Surrogate-model predictions

crystal	space group	system	theory	result
alpha-quartz SiO2	P3221	Zn_Si-Si_i complex	ML-estimated HSE06	binding energy of the complex formed via Zn_Si(-1) + Si_i(+2) → Zn_Si–Si_i(+1) 5.14 eV
α-Al2O3	-	nearest-neighbour configuration of the Cr_i defect and a single C atom replacing O	ML-predicted HSE06	pair binding energy at total charge +1 2.74 eV
beta-Ga2O3	C2/m	Ti occupying one Ga site immediately neighbouring Mo on the Ga sublattice	ML-estimated HSE06	complex binding energy, Mo_Ga(+1) + Ti_Ga(+1) → Mo_Ga–Ti_Ga(+2) -0.32 eV
monoclinic HfO2	-	Hf_O substitutional defect immediately neighbouring a vacancy on the O sublattice	ML-estimated HSE06	binding energy of the -3 complex 1.49 eV
wurtzite AlN	-	Cl_N-N_i complex	ML-HSE06	equilibrium binding energy at the valence band's top -2.75 eV
rutile germania	P4$_2$/mnm, No. 136	Ga atom occupying a Ge lattice site paired with vanadium at an interstitial site	estimated HSE06 hybrid DFT	E$_{bind}$ (E$_F$ = E$_v$ + E$_g$/2, isolated defects minus complex) 1.58 eV
4H-SiC	-	single Na interstitial directly beside As occupying one Si site	ML-HSE06	binding energy (positive if they attract) (As_Si(+1) + Na_i(+1) + 2 e⁻ → As_Si–Na_i(0)) 0.35 eV
wurtzite ZnO	-	Ca_Zn-N_O complex	ML-HSE06	association energy for Ca_Zn(0) + N_O(-1) → Ca_Zn–N_O(-1) -0.28 eV
zinc-blende InP	-	pair made of a Zr-on-In substitution and vanadium at an interstitial site	ML-predicted HSE06	binding energy Eb (> 0 is attractive) for neutral defects 0.31 eV
bulk 2H-MoS2	-	Re_Mo-Cu_i complex	ML-HSE06	binding energy (positive if they attract) (Re_Mo(0) + Cu_i(0) → Re_Mo–Cu_i(0)) 0.47 eV
tetragonal SrTiO3	I4/mcm	complex of yttrium at a titanium site and a cobalt atom at an interstitial site	surrogate HSE06	energy gain upon Y_Ti(-1) + Co_i(0) → Y_Ti–Co_i(-1) 0.06 eV
rutile SnO2	P42/mnm	Cd on the Sn site next to a Sc atom occupying a Sn site	surrogate HSE06	binding energy (positive if they attract) (Cd_Sn(0) + Sc_Sn(-1) → Cd_Sn–Sc_Sn(-1)) 0.78 eV
diamond-cubic Ge	-	Fe substituting for Ge beside a B_Ge substitution	ML-estimated HSE06	binding energy (positive if they attract) (between neutral defects) 0.04 eV
wurtzite GaN	P63mc	Cl at an interstitial site adjacent to substitutional La on the Ga site	ML-HSE06	complex binding energy, La_Ga(0) + Cl_i(0) → La_Ga–Cl_i(0) 0.49 eV
zinc-blende GaP	F-43m	extra Cu atom between lattice sites paired with Te occupying one P site at nearest-neighbour distance	estimated HSE06	energy gain upon Te_P(+1) + Cu_i(+1) → Te_P–Cu_i(+2) -0.3 eV
zinc-blende GaAs	-	nearest-neighbor pair of a Cl_i interstitial and Te in place of one As atom	surrogate HSE06	binding energy in the neutral charge state 1.14 eV
h-BN	-	Fe interstitial beside substitutional Ga on the B sublattice	estimated HSE06	neutral complex dissociation energy 1.27 eV
zinc-blende SiGe	F-43m	As on the Si sublattice and a single Mn interstitial on neighbouring sites, an ordered alloy	surrogate HSE06	binding energy of the +1 complex 0.1 eV
β-Si3N4	-	Na_Si substitution paired with interstitial sodium	surrogate HSE06	charge-conserving binding energy for Na_Si(-1) + Na_i(+1) → Na_Si–Na_i(0) 1.52 eV
monoclinic ZrO2	-	single Fe interstitial immediately neighbouring H at an interstitial site	ML-predicted HSE06	energy gain upon Fe_i(0) + H_i(-1) → Fe_i–H_i(-1) 0.3 eV
diamond cubic Si	Fd-3m	Pd occupying one Si site and Te at a site normally held by Si on neighbouring sites	ML-predicted HSE06	equilibrium binding energy at the valence band's top 0.44 eV
diamond	-	nearest-neighbor pair of an extra, interstitial O atom and a Cl atom at an interstitial site	surrogate HSE06	charge-neutral pair binding energy 2.21 eV
zinc-blende ZnS	-	N_S-P_Zn complex	ML-HSE06	binding energy (positive if they attract) (Fermi level at the conduction band's bottom) -0.02 eV
Si2N2O	Cmc21	Be_Si substitution paired with Cl at an O site	estimated HSE06	association energy for Be_Si(-2) + Cl_O(-1) → Be_Si–Cl_O(-3) -0.46 eV
rock-salt MgO	-	B on Mg's site next to Re on Mg's site	estimated HSE06	binding energy of the pair in charge state +1 0.91 eV
hexagonal La2O3	-	complex of the Zr-on-La substitution and Sn at a site normally held by La at nearest-neighbour separation	ML-HSE06	pair binding energy at total charge +2 0.28 eV
hafnon (HfSiO4)	-	Ga in place of one Si atom beside a B_Si substitution	estimated HSE06	binding energy (attraction positive) for B_Si(0) + Ga_Si(-1) → B_Si–Ga_Si(-1) 0.32 eV
rutile TiO2	-	Be on the Ti site next to interstitial Na	ML-HSE06	binding energy (Fermi level at the host's own trapped hole's level) 0.35 eV
HfZrO4	Pc	V_O vacancy beside Ba in place of one Zr atom, an ordered alloy	surrogate HSE06	binding energy with pair and constituents neutral 6.84 eV
zinc-blende ZnSe	-	indium atom occupying a zinc site next to oxygen in place of one selenium atom	surrogate HSE06	binding energy of the +1 complex 0.15 eV
2H-WS2	P63/mmc	Lu_W-Re_W complex	surrogate HSE06	complex binding energy, Lu_W(-1) + Re_W(+1) → Lu_W–Re_W(0) 0.49 eV
bixbyite Sc2O3	-	Fe atom occupying a Sc site paired with substitutional La on the Sc sublattice	estimated HSE06	energy lowering upon pairing, Fe_Sc(0) + La_Sc(0) → Fe_Sc–La_Sc(0) 0.29 eV